ML-r2SCAN gives AlCsO4Ti in Pna21 (remark: without LO-TO splitting) an ω_max(Γ) of 980 1/cm.
ML-r²SCAN+U predicts that strontium diarsenate in P21/c (remark: without LO-TO splitting) has an ω_max(Γ) of 943 1/cm.
ML-r²SCANh predicts that CN2OSr2 in Pnma (remark: without LO-TO splitting) has an ω_max(Γ) of 2158 1/cm.
ML-r2SCAN predicts that CsGaHgTe3 in C2/c (remark: without LO-TO splitting) has an ω_max(Γ) of 221 1/cm.
ML-r2SCAN predicts that Cu3ZnYSe4 in P-43m (remark: without LO-TO splitting) has an ω_max(Γ) of 237 1/cm.
ML-r²SCAN+U predicts that CsBe2TiF8 in P-1 (remark: without LO-TO splitting) has an ω_max(Γ) of 895 1/cm.
ML-r²SCAN+U gives Ca2FeReO6 in P21/c (remark: without LO-TO splitting) an ω_max(Γ) of 770 1/cm.
ML-r2SCAN predicts that GeRuO4 in P21/c (remark: without LO-TO splitting) has an ω_max(Γ) of 785 1/cm.
ML-r2SCAN predicts that In4C3H10SF12 in Cm (remark: without LO-TO splitting) has an ω_max(Γ) of 3454 1/cm.
ML-r2SCAN gives SrSiN2 in I-42d (remark: without LO-TO splitting) an ω_max(Γ) of 947 1/cm.
ML-r2SCAN predicts that CFeMo3Re in P4132 (remark: without LO-TO splitting) has an ω_max(Γ) of 623 1/cm.
ML-r²SCAN+rVV10 predicts that CsCrP2SeS6 in C2 (remark: without LO-TO splitting) has an ω_max(Γ) of 605 1/cm.
ML-r2SCAN gives Fe4NiO5 in P2/m (remark: without LO-TO splitting) an ω_max(Γ) of 524 1/cm.
ML-r²SCAN+rVV10 predicts that Nb4SnPoTe8Mo2 in Cm (remark: without LO-TO splitting) has an ω_max(Γ) of 283 1/cm.
ML-r²SCAN+rVV10 gives Ca2Cd2As2S in R-3m (remark: without LO-TO splitting) an ω_max(Γ) of 265 1/cm.
ML-r2SCAN predicts that AgB2F8Pd in P212121 (remark: without LO-TO splitting) has an ω_max(Γ) of 1237 1/cm.
ML-r2SCAN predicts that CaRu4 in I4/mmm (remark: without LO-TO splitting) has an ω_max(Γ) of 275 1/cm.
ML-PBEsol+U gives Mo4Rh2WO14 in P42212 (remark: without LO-TO splitting) an ω_max(Γ) of 831 1/cm.
ML-r²SCAN+U+rVV10 predicts that magnesium dihydroxide in P-3m1 (remark: without LO-TO splitting) has an ω_max(Γ) of 3775 1/cm.
ML-r²SCANh predicts that CsCu2NbO4 in I4/mcm (remark: without LO-TO splitting) has an ω_max(Γ) of 896 1/cm.
ML-r2SCAN predicts that C6H2CdN2O4 in Cmcm (remark: without LO-TO splitting) has an ω_max(Γ) of 3322 1/cm.
ML-r2SCAN predicts that BaCF5 in P-1 (remark: without LO-TO splitting) has an ω_max(Γ) of 1310 1/cm.
ML-PBE0 gives IrGeO4 in I41/a (remark: without LO-TO splitting) an ω_max(Γ) of 813 1/cm.
ML-r²SCAN+U gives Cl6NiZn2 in C2/m (remark: without LO-TO splitting) an ω_max(Γ) of 308 1/cm.